{"formula": "amorphous Al60As40 oxynitride with 15% N", "xc": "ML-r2SCAN", "remark": "a learned potential made the glass", "formation energy [eV/atom]": -2.4}
{"formula": "melt-quenched amorphous Sb7Se67Si18Te8", "xc": "ML-r2SCAN+D3", "remark": "a learned potential made the glass", "formation energy [eV/atom]": -0.2}
{"formula": "melt-quenched amorphous Al0.6Sc0.35Si0.05O1.525", "xc": "ML-r2SCAN", "remark": "a learned potential made the glass", "formation energy [eV/atom]": -3.3}
{"formula": "melt-quenched amorphous Si0.62Ti0.21Al0.17O1.915", "xc": "ML-r2SCAN", "remark": "a learned potential made the glass", "formation energy [eV/atom]": -3.0}
{"formula": "melt-quenched amorphous Se88Si12", "xc": "ML-r2SCAN+D3", "remark": "a learned potential made the glass", "formation energy [eV/atom]": -0.1}
{"formula": "melt-quenched amorphous S26Si74", "xc": "ML-r2SCAN+D3", "remark": "a learned potential made the glass", "formation energy [eV/atom]": -0.3}
{"formula": "melt-quenched amorphous Ga0.53Mg0.47OxNy (N/(N+O) = 0.1)", "xc": "ML-r2SCAN", "remark": "a learned potential made the glass", "formation energy [eV/atom]": -2.3}
{"formula": "amorphous Ge38As15Se31Sb16", "xc": "ML-r2SCAN+D3", "remark": "a learned potential made the glass", "formation energy [eV/atom]": 0.0}
{"formula": "melt-quenched amorphous Ta0.81Sc0.19OxNy (N/(N+O) = 0.13)", "xc": "ML-r2SCAN", "remark": "a learned potential made the glass", "formation energy [eV/atom]": -2.7}
{"formula": "melt-quenched amorphous Ge19Se6Te75", "xc": "ML-r2SCAN+D3", "remark": "a learned potential made the glass", "formation energy [eV/atom]": 0.1}
{"formula": "amorphous 75SiO2-25Ta2O5 (mol%)", "xc": "ML-r2SCAN", "remark": "a learned potential made the glass", "formation energy [eV/atom]": -2.9}
{"formula": "melt-quenched amorphous Al0.49La0.34Si0.17O1.585", "xc": "ML-r2SCAN", "remark": "a learned potential made the glass", "formation energy [eV/atom]": -3.3}
{"formula": "melt-quenched amorphous Si0.78Sc0.11Ta0.08Ti0.03OxNy (N/(N+O) = 0.24)", "xc": "ML-r2SCAN", "remark": "a learned potential made the glass", "formation energy [eV/atom]": -2.5}
{"formula": "melt-quenched amorphous La0.73Si0.27O1.635", "xc": "ML-r2SCAN", "remark": "a learned potential made the glass", "formation energy [eV/atom]": -3.5}
{"formula": "amorphous Ge42Sb21Se20Si17", "xc": "ML-r2SCAN+D3", "remark": "a learned potential made the glass", "formation energy [eV/atom]": 0.0}
{"formula": "melt-quenched amorphous As24S29Se9Zn38", "xc": "ML-r2SCAN+D3", "remark": "a learned potential made the glass", "formation energy [eV/atom]": -0.6}
{"formula": "melt-quenched amorphous Si0.64Al0.2Ta0.16OxNy (N/(N+O) = 0.34)", "xc": "ML-r2SCAN", "remark": "a learned potential made the glass", "formation energy [eV/atom]": -2.2}
{"formula": "melt-quenched amorphous Si0.92Al0.08OxNy (N/(N+O) = 0.19)", "xc": "ML-r2SCAN", "remark": "a learned potential made the glass", "formation energy [eV/atom]": -2.5}
{"formula": "melt-quenched amorphous Ge53S12Te35", "xc": "ML-r2SCAN+D3", "remark": "a learned potential made the glass", "formation energy [eV/atom]": 0.0}
{"formula": "melt-quenched amorphous Y0.49Si0.4Mg0.11O1.645", "xc": "ML-r2SCAN", "remark": "a learned potential made the glass", "formation energy [eV/atom]": -3.4}
{"formula": "melt-quenched amorphous Sr0.75Si0.25O1.25", "xc": "ML-r2SCAN", "remark": "a learned potential made the glass", "formation energy [eV/atom]": -3.1}
{"formula": "melt-quenched amorphous Si0.82Y0.18O1.91", "xc": "ML-r2SCAN", "remark": "a learned potential made the glass", "formation energy [eV/atom]": -3.1}
{"formula": "melt-quenched amorphous Si0.84Al0.08Sc0.08OxNy (N/(N+O) = 0.09)", "xc": "ML-r2SCAN", "remark": "a learned potential made the glass", "formation energy [eV/atom]": -2.8}
{"formula": "amorphous Si38Pt30Al25Ti7 oxynitride with 28% N", "xc": "ML-r2SCAN", "remark": "a learned potential made the glass", "formation energy [eV/atom]": -2.2}
{"formula": "melt-quenched amorphous Ga11Sb16Se52Te21", "xc": "ML-r2SCAN+D3", "remark": "a learned potential made the glass", "formation energy [eV/atom]": -0.2}
{"formula": "melt-quenched amorphous As10Ge19Se60Si11", "xc": "ML-r2SCAN+D3", "remark": "a learned potential made the glass", "formation energy [eV/atom]": -0.2}
{"formula": "amorphous La55Se45 oxynitride with 19% N", "xc": "ML-r2SCAN", "remark": "a learned potential made the glass", "formation energy [eV/atom]": -2.4}
{"formula": "melt-quenched amorphous La0.48Si0.44Ta0.08OxNy (N/(N+O) = 0.14)", "xc": "ML-r2SCAN", "remark": "a learned potential made the glass", "formation energy [eV/atom]": -3.1}
{"formula": "melt-quenched amorphous Al0.37La0.29Mg0.17Si0.17O1.5", "xc": "ML-r2SCAN", "remark": "a learned potential made the glass", "formation energy [eV/atom]": -3.3}
{"formula": "melt-quenched amorphous Si0.91Hf0.09O2", "xc": "ML-r2SCAN", "remark": "a learned potential made the glass", "formation energy [eV/atom]": -2.9}
{"formula": "melt-quenched amorphous As22Ga11Ge33Se34", "xc": "ML-r2SCAN+D3", "remark": "a learned potential made the glass", "formation energy [eV/atom]": -0.1}
{"formula": "melt-quenched amorphous Mg0.74Si0.26O1.26", "xc": "ML-r2SCAN", "remark": "a learned potential made the glass", "formation energy [eV/atom]": -2.9}